Machine-learning estimates, not calculations

Crystal & Functional & Remark & Interfacial work of separation [J/m²] \\
\hline
In(101)/Ga-terminated Ti$_2$GaC(0001) stack & surrogate r2SCAN+rVV10 & this method has passed no lab check, and failed one on pairs that react & 1.49 \\
P41212 Ti5Si4(100) on P63/mmc Zr3Al3C5(0001) & surrogate r2SCAN+rVV10 & - & 2.75 \\
P41212 Ti5Si4(001) on Fm-3m HfC(100) & surrogate r2SCAN+rVV10 & - & 3.11 \\
CoSn(0001) on LiO(0001) & surrogate r2SCAN+rVV10 & this method failed a lab check: work of separation & 0.92 \\
Pt(111) on TlI(001) & surrogate r2SCAN+rVV10 & this method failed a lab check: work of separation & 1.15 \\
Ti(0001) on TiS$_2$(0001) & surrogate r2SCAN+rVV10 & this method failed a lab check: work of separation & 3.34 \\
Si(100) on ZnGeN$_2$(100) & surrogate r2SCAN+rVV10 & - & 2.51 \\
rhombohedral InSe(0001) on RbLuSe$_2$(0001) & surrogate r2SCAN+rVV10 & - & 0.27 \\